Machine-learning estimates, not calculations

Im-3m Cr(110) on a Fm-3m Cu(100) substrate / surrogate r2SCAN+rVV10 / separation work: 3.9 J/m^2